Machine-learning estimates, not calculations

Ti2N(110) on top of NbP(103)
functional: ML-r2SCAN+rVV10
work of separation: 3.72 J/m²

Ba2PCl(01-12) on top of Li2Te(111)
functional: ML-r2SCAN+rVV10
work of separation: 0.73 J/m²